Surrogate-model predictions

GaP (F-43m), diffusing Pd interstitials, q = +1, zinc-blende by ML-r2SCAN => migration enthalpy 0.4 eV
wurtzite GaN, carbon substituting for gallium paired with a niobium atom occupying a gallium site by ML-HSE06 (remark: shallow levels aren't counted) => +2/+1 ionization level above the VBM 2.12 eV
rutile GeO2 (P42/mnm), one Mn atom in an interstitial position as a nearest neighbour of substitutional Ga on the Ge site by estimated HSE06 => binding energy of the complex formed via Ga_Ge(-1) + Mn_i(+4) → Ga_Ge–Mn_i(+3) 1.97 eV
cubic GaAs, In_Ga substitutional defect adjacent to Si occupying one Ga site by estimated HSE06 => binding energy evaluated at the valence band's top 0.02 eV